Crystal; Space group; Theory; Polaron binding energy E_pol (electron) [meV]
BeGeN2; P1; ML-r²SCAN; 70
RbCeAuS3; Cmcm; ML-r2SCAN+rVV10 and r2SCAN; 136
CaSO3; Pnma, #62; ML-r²SCAN; 274
SrY2Sc2Se7; Pnma; ML-r2SCAN+rVV10 and r2SCAN; 50
pyrochlore Sm2Sn2O7; -; ML-r²SCAN; 103
Dy(OH)2Br; P2_1/m, #11; ML-r²SCAN; 154
PbGeB2S6; P1; ML-r²SCAN; 44
Sr2CaMoO6; Fm-3m, #225; ML-r²SCAN; 218
Ra2ZnB6O12; P-1, #2; ML-r²SCAN; 154
ZnGa2Se4; Pca21; ML-r²SCAN; 10
Ga3RhO6; R-3, #148; ML-r²SCAN; 162
LiGaSnTe4; I-4, #82; ML-r2SCAN+rVV10 and r2SCAN; 13
SrGeSe2; Pmc2_1, #26; ML-r2SCAN+rVV10 and r2SCAN; 21
BaCdTe2; R-3m; ML-r2SCAN+rVV10 and r2SCAN; 22
LaGa3B2O9; P1, #1; ML-r²SCAN; 149
ZnCdHg2S4; Cc, #9; ML-r²SCAN; 12